Approximate values from a learned model for known or invented materials (not calculations):

MgCo2SnO6 in No. 146, 300 K; ML-r2SCAN meta-GGA; isotopically pure lattice thermal conductivity: 22.1 W/(m·K)